Calculated results with some random noise added

1. cubic Sc2O3 (No. 206), oxygen divacancy (v_O–v_O): approximate DFT-HSE06 transition level above valence band (+3/+2) 3.38 eV
2. alpha-GaN, Zn–As complex (Zn_Ga–As_N): approximate DFT-HSE06 (remark: As_N–Zn_Ga can rearrange into a lower defect) transition level above valence band (0/-1) 1.83 eV
3. HfO2 (Pca21), Si on Hf's site next to Ti on Hf's site: approximate DFT-HSE06 binding energy (positive if they attract) (Si_Hf(0) + Ti_Hf(0) → Si_Hf–Ti_Hf(0)) 0.88 eV
4. quartz (SiO2) (No. 154), N–Ge complex (N_O–Ge_Si): approximate DFT-HSE06 binding energy (positive if they attract) (Fermi level at the valence band's top) 0.29 eV
5. β-Ga2O3, N–Fe complex (N_O–Fe_Ga): approximate DFT-HSE06 binding energy (positive if they attract) (Fermi level at the conduction band's bottom) -0.46 eV
6. zinc-blende CdTe (F-43m), vacancy of Cd next to a vacancy of Te: approximate DFT-HSE06 binding energy (positive if they attract) (between neutral defects) 2.62 eV
7. diamond-cubic Ge, interstitial Ga (Ga_i) diffusion, q = +1: approximate DFT-r2SCAN migration barrier (in all three dimensions) 1.06 eV
8. HfZrO4 (Pc), Al on Hf's site next to Si on Hf's site, an ordered alloy: approximate DFT-HSE06 (remark: some electrons of Al_Hf–Si_Hf(-3) may be the host's own; some electrons of Si_Hf(-2) may be the host's own) binding energy (positive if they attract) (Al_Hf(-1) + Si_Hf(-2) → Al_Hf–Si_Hf(-3)) 0.64 eV